aluminum silicon magnesium barium oxide glass (Al₀.₇₆Si₀.₁₂Mg₀.₀₉Ba₀.₀₃O₁.₅)
functional: ML-r2SCAN with HSE06's shift
remark: a learned potential made the glass; this method failed a lab check
estimated optical gap E_opt from Tauc extrapolation: 5.67 eV

Rb₆RaCl₈ (Fm3̄m)
functional: ML-HSE06
estimated E_g: 6.24 eV

Fm3̄m Xe (100)/I4₁/amd YSi₂ (101) interface, fit 3
functional: ML-r2SCAN+rVV10
remark: this method failed a lab check
work of separation: 0.22 J/m2

KLiCdH₄ (P6₃), point defect V_{H}
functional: ML-r2SCAN with HSE06 band edges
remark: further charges may be stable
(0/+1) thermodynamic transition level above the valence band edge: 3.08 eV